Cs4Ge2AuCd (Amm2, No. 38) was studied in ML-DFT-r2SCAN, where its average electron effective mass equals 0.71 m₀.
AgRuF5 (C2/m) was studied in ML-r2SCAN+U, where its hole effective mass mh* equals 5.7 m₀.
Within ML-PBEsol+SOC, Sn3Ge (P-4m2) is found to have an electron-phonon resistivity at 300 K of 41.4 uOhm cm.
Sc3Co2 (C2/m) was studied in ML-DFT-r2SCAN, where its predicted bandgap equals 0.00 eV.
Within ML-r2SCAN with hybrid band edges, amorphous Dy0.6Ca0.4O1.3 on monolayer WS2 (remark: a learned potential made the glass; this method failed a lab check; 4f levels left out) is found to have a conduction band offset (CBO, Dy0.6Ca0.4O1.3 relative to WS2) of 3.00 eV.
Mg2GaSbO6 (100) (I4/m, No. 87) (from the bulk band edges) was studied in ML-DFT-HSE06, where its ionization potential equals 8.75 eV.
Within ML-r2SCAN+rVV10, a-Si–As–Sb–S (14 at.% Si, 46 at.% As, 5 at.% Sb and 35 at.% S) (remark: a learned potential made the glass) is found to have a tensile modulus of 19.6 GPa.
Rh3Si4 (001) (C2/m, No. 12) was studied in ML-RPBE, where its Ead of N using RPBE equals 0.33 eV.
Within ML-DFT-r2SCAN, Sc8AlB7S24 (Fm-3, No. 202) is found to have an average electron effective mass of 0.90 m₀.
Within ML-DFT-r2SCAN, LaSc2Cu2Ga2 (P1, No. 1) is found to have a plasma energy ħω_p of 2.30 eV.
Within an ML model of a learned potential, a-Ge–As–Te–Se (25 at.% Ge, 26 at.% As, 13 at.% Te and 36 at.% Se) is found to have a volumetric mass density of 4.56 g/cm^3.
Nitrogen substituting for oxygen (N_O) in KNa2BO3 (Pmmn, No. 59) (in the growth that favours it most) was studied in ML-r2SCAN with HSE06 band edges (remark: further charges may be stable), where its formation energy with the Fermi level at midgap equals 1.45 eV.